Estimates for ideal, clean interfaces

[ML-r²SCAN+rVV10] orthorhombic IrGe(001)/cubic LaZn(110) junction: work of separation = 2.9 J/m²
[ML-r²SCAN+rVV10] cubic C(110)/cubic YNiBi(100) junction: work of separation = 2.7 J/m²